Machine-learning estimates, not calculations

Cs₂TeCl₆(111) grown on BaMg₂Sb₂(0001) by ML-predicted r2SCAN+rVV10 -> work of separation (WoS) 0.29 J m-2
P-3m1 Ni2In3(0001) on P63mc ZnS(0001)B by ML-predicted r2SCAN+rVV10 (remark: this method failed a lab check: work of separation) -> work of separation (WoS) 0.74 J m-2